Estimates for ideal, clean interfaces

Within surrogate r²SCAN+rVV10, Ni2Ge(001) with a LaRu2(100) overlayer is found to have a work per unit area to separate the interface into two free surfaces of 3.6 J/m^2. Im-3m W(110) on Fd-3m ZnAl2S4(100) was studied in surrogate r²SCAN+rVV10 (remark: this method failed a lab check: work of separation), where its work per unit area to separate the interface into two free surfaces equals 2.3 J/m^2. Within surrogate r²SCAN+rVV10, SrCaSn(100) with a cubic ZnS(110) overlayer is found to have a work per unit area to separate the interface into two free surfaces of 0.9 J/m^2. Within surrogate r²SCAN+rVV10, the Li(110)/MoB2(01−12) (rhombohedral MoB2 type) interface (remark: this method has passed no lab check, and failed one on pairs that react) is found to have a reversible work per unit area to separate the interface into two free surfaces of 3 J/m^2.